V2Fe26Co3Pt9 (space group Pmmm)
functional: ML-r2SCAN meta-GGA
elastic tensor component C11: 272 GPa

MgMoSn4 (space group I4/mcm)
functional: ML-r2SCAN meta-GGA
elastic tensor component C11: 136 GPa

V-Mo-Cr compound V2MoCr8 (space group #12)
functional: ML-r2SCAN meta-GGA
elastic tensor component C11: 262 GPa

In3AsSe3 (space group #8)
functional: ML-r2SCAN+rVV10
elastic tensor component C11: 68 GPa

LaV3Cr4Cu5Sn (space group #225)
functional: ML-r2SCAN meta-GGA
elastic tensor component C11: 172 GPa

MgGa2SiO6 (space group #39)
functional: ML-r2SCAN meta-GGA
elastic tensor component C11: 231 GPa

cesium magnesium trichloride (space group #166)
functional: ML-r2SCAN meta-GGA
elastic tensor component C11: 46 GPa

Al-Pd-Sn compound Al3Pd3Sn2 (space group #47)
functional: ML-r2SCAN meta-GGA
elastic tensor component C11: 149 GPa

lanthanum aluminum chromium oxide LaAlCrO6 (space group #163)
functional: ML-r2SCAN+U
elastic tensor component C11: 263 GPa

Ag2InSnSe3S (space group #8)
functional: ML-r2SCAN+rVV10
elastic tensor component C11: 67 GPa

Bi4Rh2CuAg (space group R-3m)
functional: ML-r2SCAN meta-GGA
elastic tensor component C11: 124 GPa

platinum gallium selenide Pt3GaSe2 (space group #44)
functional: ML-r2SCAN meta-GGA
elastic tensor component C11: 171 GPa

Sr-Ta compound SrTa3 (space group #139)
functional: ML-r2SCAN meta-GGA
elastic tensor component C11: 150 GPa

LiSbB2O6 (space group Cc)
functional: ML-r2SCAN meta-GGA
elastic tensor component C11: 198 GPa

holmium nickel silicide Ho6Ni2Si (space group #71)
functional: ML-r2SCAN meta-GGA
elastic tensor component C11: 101 GPa

tantalum beryllium silicide TaBeSi (space group #157)
functional: ML-r2SCAN meta-GGA
elastic tensor component C11: 356 GPa